Surrogate-model predictions

Within surrogate r2SCAN+rVV10, AgScO2(11-20) (R-3m)/BaGeO3(001) (P2_12_12_1) is found to have an interfacial work of separation of 1 J m-2.